ML-DFT-HSE06 predicts that Ba₂H₂S in P3̄m1 has a predicted least direct gap of 3.4 eV.

ML-r2SCAN+rVV10 gives AsAuBaSr in F4̄3m a predicted least direct gap of 1.0 eV.

ML-r2SCAN+U gives Fe₂Ni₃O₆ in Im3̄m a predicted least direct gap of 2.3 eV.

ML-DFT-HSE06 predicts that BiNbO₆Sn in P1̄ has a predicted least direct gap of 3.6 eV.